CaYbNBr [No. 160], (0001) surface plane by ML-r²SCAN => IP 3.83 eV
K2Co(CO3)2·4H2O [P21/c], (010) surface by ML-r2SCAN+U+rVV10 => IP 4.71 eV
BeSnSb2 [I-42d], (110) surface by ML-r2SCAN+rVV10 => IP 4.84 eV
rubidium hexafluorobismuthate (RbBiF6) [No. 148], (0001) surface plane by ML-r²SCAN => IP 9.77 eV
MnGe2Se4 [P21/m], (10-2) surface by ML-r2SCAN+rVV10 => IP 5.06 eV
Ag2MoO2F4 [No. 12], (20-1) surface plane by ML-r2SCAN+rVV10 => IP 6.97 eV
KBeGaAs2 [I-4m2], (001) surface by ML-r2SCAN+rVV10 => IP 1.56 eV
GeO(SeO3) [No. 4], (100) surface plane by ML-r2SCAN+rVV10 => IP 7.93 eV
Zn2OS [No. 115], (112) surface plane by ML-r²SCAN => IP 6.21 eV
sodium trioxovanadate(V) (NaVO3) [No. 28], (010) surface plane by ML-r²SCAN => IP 7.19 eV
NaNiTaO4 [No. 148], (2-1-13) surface plane by ML-r2SCAN+U => IP 5.98 eV
RbNa2VS4 [I-42m], (112) surface by ML-r²SCAN => IP 5.06 eV
K4Mn2Si3O10 [No. 15], (001) surface plane by ML-r2SCAN+U => IP 3.82 eV
MgMn4O8 [No. 44], (010) surface plane by ML-r²SCAN => IP 5.73 eV
Mg2CdSe3 [No. 9], (010) surface plane by ML-r²SCAN => IP 6.43 eV
Al2W3Si2O13 [No. 149], (0001) surface plane by ML-r²SCAN => IP 5.75 eV
Mg2Ag2Te3 [No. 12], (10-1) surface plane by ML-r²SCAN => IP 5.08 eV
NaRbMgCl4 [No. 74], (101) surface plane by ML-r²SCAN => IP 6.41 eV
cadmium germanium diphosphide (CdGeP2) [No. 122], (106) surface plane by ML-r²SCAN => IP 5.48 eV
Li2HgTiO4 [Pmn21], (110) surface by ML-r2SCAN+U => IP 6.37 eV
BaAlHO2 [No. 123], (001) surface plane by ML-r²SCAN => IP 3.50 eV
NaTaBr6 [No. 148], (40-41) surface plane by ML-r2SCAN+rVV10 => IP 7.15 eV
tristrontium dinitride (Sr3N2) [No. 164], (0001) surface plane by ML-r²SCAN => IP 2.07 eV
KLaF4 [I41/amd], (114) surface by ML-r2SCAN+U => IP 8.19 eV
Be4TeSe3 [No. 160], (11-20) surface plane by ML-r2SCAN+rVV10 => IP 5.65 eV
Cs2MgSiTe4 [No. 15], (001) surface plane by ML-r2SCAN+rVV10 => IP 4.32 eV
HfTh2N4 [No. 166], (01-18) surface plane by ML-r²SCAN => IP 3.41 eV
Ba6Zn3CdGe2S14 [No. 160], (10-14) surface plane by ML-r2SCAN+rVV10 => IP 4.77 eV
Ba2HfZrSe6 [No. 225], (111) surface plane by ML-r2SCAN+rVV10 => IP 4.69 eV
Sr3Gd2(AsO4)4 [No. 14], (010) surface plane by ML-r²SCAN => IP 6.46 eV
LiSrSb [No. 62], (101) surface plane by ML-r2SCAN+rVV10 => IP 3.16 eV
CdInAsS [R3m], (11-20) surface by ML-r2SCAN+rVV10 => IP 5.47 eV